Estimates from a network trained on simulations for real and hypothetical materials (not calculations)

ML-r²SCAN+rVV10 predicts that the NiSi2 (111)/ML MoSi2N4 contact has a unrelaxed work of separation of 0.31 J/m².